Properties predicted by machine learning for possibly hypothetical materials

a crystalline PtC/amorphous Al2O3 stack was studied in ML-DFT-r2SCAN (remark: a learned potential made the glass; this method failed a lab check), where its effective work function equals 4.82 eV.